CaLaNS (R3m, #160)
functional: ML-DFT-r2SCAN
static dielectric constant: 24.4

Cd5Ag6Ir10W15 (Pmmn, #59)
functional: ML-DFT-r2SCAN
shear modulus: 79 GPa

SrSeF6 (R-3m)
functional: ML-DFT-r2SCAN
electron effective mass: 1.76 m_e

Y4InSb3AsSe5 (P4/mmm)
functional: ML-r²SCAN+rVV10
predicted band gap: 0.00 eV

glassy Zr–Sb–Se (23 at.% Zr, 21 at.% Sb and 56 at.% Se)
functional: ML-DFT-r2SCAN
remark: a learned potential made the glass
static dielectric constant: 25.1

Ag2In2O5 (C2/m, #12)
functional: ML-DFT-r2SCAN
shear modulus: 29.0 GPa

glassy P–Te–Se (12 at.% P, 14 at.% Te and 74 at.% Se)
functional: ML-r²SCAN with HSE06's shift
remark: a learned potential made the glass; this method failed a lab check
predicted Tauc gap: 1.14 eV

AlSrSi2 (Cmcm, #63), neutral vacancy on the strontium sublattice, in the strontium-rich limit
functional: ML-DFT-r2SCAN
formation energy: 2.70 eV

WS2(0001) on top of CuGaSe2(101), lattice match 2
functional: ML-r²SCAN+rVV10
remark: this method failed a lab check
work of separation: 0.22 J/m²

Pd3Cu4(0001) slab (R-3m, #166)
functional: ML-DFT-r2SCAN
surface energy: 1.45 J/m2

glassy As–Sb–Te (15 at.% As, 58 at.% Sb and 27 at.% Te)
functional: ML-DFT-r2SCAN
remark: a learned potential made the glass
static dielectric constant: 41.8

In0.3125Ga0.6875As0.75Sb0.25/GaAs0.3125Sb0.6875 on InP(001)
functional: ML-HSE06 + spin-orbit coupling
remark: this method failed a lab check
hole barrier from the first layer into the second: -0.30 eV